ML estimates for possibly hypothetical materials

## (001) orthorhombic C4 Ni4 Zn1 surface (space group Immm)
ML-RPBE results
RPBE ΔE_ads(*H): -0.11 eV

## (001) orthorhombic Ba1 Cu2 Li5 O10 Sb2 surface (space group P2₁2₁2₁)
an ML model of the study of adsorption in HSE06+D4 (starting from r²SCAN's structures) results
adsorption energy E_ads of H₂O calculated using HSE06 with the D4 dispersion correction: -1.05 eV

## (20-1) monoclinic Nb2 O5 surface (space group C2/c)
an ML model of the study of adsorption in HSE06 (starting from r²SCAN's structures) results
NH₃ adsorption energy (HSE06): -1.07 eV

## (111) cubic Ge2 O7 Sc2 surface (space group Fd-3m)
an ML model of the study of adsorption in HSE06 (starting from r²SCAN's structures) results
H₂O adsorption energy (HSE06): -1.22 eV

## (201) orthorhombic Br5 Np2 O2 surface (space group Cmmm)
an ML model of the study of adsorption in HSE06 (starting from r²SCAN's structures) results
HSE06 adsorption energy of F: 1.04 eV

## (100) orthorhombic B1 Ir2 Mg2 surface (space group Immm)
ML-BEEF-vdW, on RPBE's structures results
CO adsorption energy (BEEF-vdW): -1.76 eV

## (011) orthorhombic Ga1 Ir1 Ru1 Y2 surface (space group Imm2)
ML-RPBE results
RPBE Ead(CO): -2.19 eV

## NiAl (space group P213), (100) surface
an ML model of the study of adsorption in HSE06+D4 (starting from r²SCAN's structures) results
adsorption energy ΔE_S calculated with HSE06+D4: -1.89 eV

## Eu3Ni7B2 (space group R-3m), (10-17) surface
an ML model of the study of adsorption in HSE06 (starting from r²SCAN's structures) results
HSE06 adsorption energy of H: -1.00 eV

## V2ZnSi3 (space group Fmmm), (111) surface
ML-RPBE results
RPBE Ead(OH): -0.67 eV

## (115) tetragonal Fe15 Ge4 P1 surface (space group P4/mmm)
ML-RPBE results
RPBE ΔE_ads(*H): -0.79 eV

## (10-12) trigonal Ba2 N1 Zn1 surface (space group P-3m1)
ML-RPBE results
RPBE Ead(HCOO): -2.78 eV

## (112) tetragonal Al1 Bi7 Pd16 surface (space group I4mm)
ML-DFT-r2SCAN results
OOH adsorption energy (r2SCAN): 3.18 eV

## (110) tetragonal Be1 Ga2 Pd3 surface (space group P4/mmm)
an ML model of the study of adsorption in HSE06+D4 (starting from r²SCAN's structures) results
adsorption energy E_ads of CO calculated using HSE06 with the D4 dispersion correction: -0.99 eV

## (100) orthorhombic Co1 In3 surface (space group Pnma)
ML-RPBE results
RPBE Ead(OH): -0.04 eV

## (10-11) hexagonal Cr1 Ir4 S8 surface (space group P6₃/mmc)
ML-RPBE results
RPBE Ead(OH): -0.06 eV